* a-Sn14.5In12.2Ga10.4O62.9: ML-r²SCAN+rVV10 (remark: a learned potential made the glass) mass per unit volume 6.40 g/cm^3